Estimated by a model fitted to DFT

Within ML-estimated r2SCAN+rVV10, Fm-3m Al(100) on I4₁/a SrWO₄(112) (remark: this method failed a lab check: work of separation) is found to have a work of separation of 0.59 J/m². Within ML-estimated r2SCAN+rVV10, Fm-3m Ba2MgWO6(111) on R-3m RbErO2(0001) is found to have a work of separation of 0.85 J/m². R-3m NaHoS₂(0001) on I4/mmm Th₂N₂Te(101) was studied in ML-estimated r2SCAN+rVV10, where its work of separation equals 1.26 J/m². Within ML-estimated r2SCAN+rVV10, P-6m2 WC(10-11) on Fm-3m Rh(111) is found to have a work of separation of 5.01 J/m².